# Predictions of a model fitted to DFT for real and hypothetical materials (not calculations)

1. β-AlGaO₃–β-Al₀.₇₅In₀.₂₅GaO₃ heterointerface, strained to β-In₀.₂₅Ga₁.₇₅O₃ (001): an ML model of a dielectric-dependent hybrid+SOC (remark: this method failed a lab check) valence band lineup (β-AlGaO₃ measured from β-Al₀.₇₅In₀.₂₅GaO₃) 0.0 eV
2. BaNi3O4 (space group Cmmm): ML-DFT (r2SCAN) G 46 GPa